Surrogate-model predictions

ML-estimated r2SCAN+rVV10 run on molybdenum(110)/vanadium carbide (110) interface (remark: this method has passed no lab check, and failed one on pairs that react) finished: interfacial work of separation = 5.42 J/m2
ML-estimated r2SCAN+rVV10 run on osmium(0001)/vanadium pentoxide (001) interface (remark: this method failed a lab check: a work of adhesion's change between two substrates) finished: interfacial work of separation = 1.09 J/m2